These calculated values have been blurred a little, so none is exact

SiC (F-43m), Co_int in the 0 charge state, 3C, unpaired electrons: 1 | approximate r2SCAN | rate-limiting migration barrier (in all three dimensions): 2.44 eV
monoclinic HfO2 (P21/c), nearest-neighbour configuration of Ti occupying one Hf site and N at an interstitial site | approximate HSE06 (remark: Ti_Hf–N_i can rearrange into a lower defect; N_i can rearrange into a lower defect) | defect-pair binding energy for Ti_Hf(0) + N_i(+3) → Ti_Hf–N_i(+3): 1.62 eV
quartz (SiO2) (P3221), nearest-neighbour pair of one N atom in place of a host O atom and Mg at a site normally held by Si | approximate HSE06 (remark: Mg_Si–N_O can rearrange into a lower defect; the host may rearrange around Mg_Si(0)) | binding energy of the neutral pair: 2.69 eV
θ-Al2O3 (C2/m), first-neighbour pair formed by an extra H atom between lattice sites and the V_Al defect | approximate HSE06 | ε(-1/-2) above the valence band maximum: 1.85 eV
diamond-cubic Ge, Ga_Ge substitution beside Ga in place of one Ge atom | approximate HSE06 (remark: Ga_Ge–Ga_Ge(0) may not be converged) | fixed-charge binding energy (q = 0): -0.2 eV
monoclinic ZrO2 (P21/c), one Nb atom in place of a host Zr atom and F at an interstitial site side by side | approximate HSE06 (remark: Nb_Zr–F_i can rearrange into a lower defect) | ε(+1/0) measured down from the conduction band edge: 4.34 eV
wurtzite AlN, complex of Ge occupying one Al site and substitutional Ga on the Al site at nearest-neighbour separation | approximate HSE06 | transition level above valence band (+1/-1): 4.23 eV
HfZrO4 (Pc), Mg substituting for Hf as a nearest neighbour of Al on the Zr sublattice, an ordered alloy | approximate HSE06 (remark: Al_Zr–Mg_Hf can rearrange into a lower defect) | equilibrium binding energy at mid-gap: -0.24 eV
HfSiO4 (I41/amd), interstitial Zn [0], zircon-type | approximate r2SCAN | activation energy for migration (along [0 0 1]): 0.33 eV
wurtzite GaN (P63mc), vacancy of Ga next to interstitial F | approximate HSE06 (remark: v_Ga–F_i(0) can rearrange into a lower defect; v_Ga–F_i can rearrange into a lower defect; F_i can rearrange into a lower defect) | binding energy in the neutral charge state: 3.02 eV
Ta (Im-3m), Cr migration by the vacancy mechanism, bcc, on Ta's site, paired with a vacancy of Ta | approximate r2SCAN | migration barrier (in all three dimensions): 1.13 eV
beta-Si3N4, nearest-neighbor pair of P substituting for Si and substitutional Hf on the Si sublattice | approximate HSE06 | +1/-1 level relative to the VBM: 3.44 eV
silicon, As_Si-C_i complex | approximate HSE06 | binding energy when E_F lies at mid-gap: 0.58 eV
zinc-blende AlAs, Be on Al's site next to a vacancy of As | approximate HSE06 | 0/-1 ionization level above the VBM: 1.71 eV
ZB GaAs, H interstitial as a nearest neighbour of Cu on the Ga sublattice | approximate HSE06 | binding energy, neutral complex from neutral partners: 1.98 eV
cubic BAs (F-43m), Be_B-V_As complex | approximate HSE06 (remark: Be_B–v_As can rearrange into a lower defect; v_As(0) can rearrange into a lower defect) | binding energy for E_F pinned at mid-gap: 1.1 eV
rock-salt MgO, substitutional F on the O site immediately neighbouring substitutional Ga on the Mg site | approximate HSE06 | neutral-state association energy: 2.65 eV
LiTaO3, C(O) diffusing via V(O) in the 0 charge state, rhombohedral | approximate r2SCAN (remark: The lowest form's or the saddle's largest moves, in the smaller cell and then in HSE06, add up to over 0.8 Å, so HSE06's value is less sure) | diffusion barrier (within the (0 0 1) plane): 2.42 eV